Within ML-r²SCAN+D3, melt-quenched amorphous Ga0.07Si0.21Te0.72 (remark: a learned potential made the glass) is found to have an energy of formation of -0.01 eV per atom.